ML-r2SCAN predicts that a Ba3Ga3TaGe2O14(10-10) slab [P321, no. 150] has an isotropic surface stress f (tensile positive) of -0.57 N/m.
ML-r2SCAN gives a HoAgAl(10-10) slab [P-62m, no. 189] an isotropic surface stress f (tensile positive) of 0.83 N/m.